At the ML-DFT-r2SCAN level, Sr2Au3GaAl4 in P-4m2 shows an interband ε2 (0.5 eV) of 72.
At the ML-DFT-r2SCAN level, Au2YSn in P4/mmm shows an interband ε2 (0.5 eV) of 47.
According to ML-DFT-r2SCAN, BaCoGa3 in Pm-3m has an interband ε2 (0.5 eV) of 21.
At the ML-DFT-r2SCAN level, ordered SrMg<sub>1.5</sub>Zn<sub>0.5</sub> in R-3m shows an interband ε2 (0.5 eV) of 84.
At the ML-DFT-r2SCAN level, Zr<sub>6</sub>SiBi<sub>2</sub> in P-62m shows an interband ε2 (0.5 eV) of 41.
At the ML-DFT-r2SCAN level, MnYC<sub>2</sub> in Amm2 shows an interband ε2 (0.5 eV) of 8.
At the ML-DFT-r2SCAN level, Y<sub>6</sub>GeSe<sub>3</sub>S<sub>2</sub> in C2/m shows an interband ε2 (0.5 eV) of 38.
At the ML-DFT-r2SCAN level, BiSc<sub>2</sub>Zn<sub>3</sub> in P-3m1 shows an interband ε2 (0.5 eV) of 42.
According to ML-DFT-r2SCAN, GaBaGe in P-6m2 has an interband ε2 (0.5 eV) of 5.
According to ML-DFT-r2SCAN, WVGe<sub>4</sub> in C2/m has an interband ε2 (0.5 eV) of 26.
According to ML-DFT-r2SCAN, ScEu2SrGe2 in P4/mmm, tetragonal has an interband ε2 (0.5 eV) of 18.
At the ML-DFT-r2SCAN level, Ga<sub>3</sub>AgZr<sub>3</sub> in C2/m shows an interband ε2 (0.5 eV) of 60.
At the ML-r2SCAN+rVV10 level, Rb2AgAu3Sb4 in P-4m2 shows an interband ε2 (0.5 eV) of 50.
According to ML-DFT-r2SCAN, Cu<sub>3</sub>La<sub>2</sub> in Cmcm has an interband ε2 (0.5 eV) of 86.
According to ML-DFT-r2SCAN, Hf3GeC2 in P63/mmc has an interband ε2 (0.5 eV) of 23.
At the ML-DFT-r2SCAN level, Zr8TaBP4N4 in I4mm shows an interband ε2 (0.5 eV) of 61.
According to ML-DFT-r2SCAN, Mg8RhCu2 in C2/m has an interband ε2 (0.5 eV) of 106.
At the ML-DFT-r2SCAN level, Cu<sub>2</sub>Ti<sub>2</sub>Mg<sub>2</sub>Y<sub>10</sub>C<sub>3</sub> in Fmm2 shows an interband ε2 (0.5 eV) of 52.
According to ML-DFT-r2SCAN, CrMn<sub>7</sub>As<sub>8</sub> in R-3m has an interband ε2 (0.5 eV) of 41.
According to ML-DFT-r2SCAN, HfY<sub>2</sub>B<sub>6</sub> in Pbam has an interband ε2 (0.5 eV) of 33.
According to ML-DFT-r2SCAN, Au<sub>2</sub>Pd<sub>9</sub>Ga<sub>2</sub>Zn<sub>3</sub>La<sub>15</sub> in P1 has an interband ε2 (0.5 eV) of 83.
At the ML-DFT-r2SCAN level, CeNi5In in P63/mmc shows an interband ε2 (0.5 eV) of 89.
According to ML-DFT-r2SCAN, Y<sub>8</sub>Ga<sub>24</sub>SiNi<sub>3</sub>Rh<sub>3</sub> in R-3m has an interband ε2 (0.5 eV) of 60.
According to ML-DFT-r2SCAN, Al<sub>2</sub>Ga<sub>3</sub>V in Cmmm has an interband ε2 (0.5 eV) of 49.